| Formula | Space group | System | Functional | Remark | Result |
|---|---|---|---|---|---|
| SnCu2S2O2 | Pbcn | - | ML-r2SCANh | - | ε_s 11.5 |
| SrNi4P3 | P4/mmm | (102) surface | ML-r²SCAN | - | vacuum work function 3.96 eV |
| Si0.93La0.04Mg0.03OxNy glass (N/(N+O) = 0.33) | - | - | an ML model of a learned potential | - | mass per unit volume 2.77 g/cm³ |
| WSi2(001) (I4/mmm)/Sc2O2S(0001) (P6_3/mmc) stack | - | - | ML-r2SCAN+rVV10 | this method failed a lab check | work of separation per unit area 1.22 J/m2 |